Neural-network predictions for materials that may not exist (not first-principles results)

| Formula | Symmetry | Method | Free-carrier plasma frequency [eV] |
|---|---|---|---|
| HfZn5Sb3Os2 | No. 123 | ML-r2SCAN | 3.23 |
| Nb2MnRh5 | No. 38 | ML-r2SCAN | 3.29 |